Properties predicted by machine learning for real and hypothetical materials.

| compound | space group | system | functional | remark | result |
|---|---|---|---|---|---|
| triclinic Mg2Ni5Mn4Al2Ge5O24 | P1 | - | ML-DFT-r2SCAN | - | bulk elastic modulus 160 GPa |
| monoclinic Sr2Pr3YPd12Pb3 | Cm | - | ML-DFT-HSE06 | 4f levels left out | predicted energy band gap 0.00 eV |
| kesterite Ag2ZnSiSe4 | - | Ga substituting for Si | ML-r2SCAN with HSE06 band edges | further charges may be stable | ε(0/-1) − E_v 0.14 eV |
| orthorhombic scandium monocarbide | Pmmn | - | ML-DFT-r2SCAN | - | bulk resistivity at room temperature 71 uOhm cm |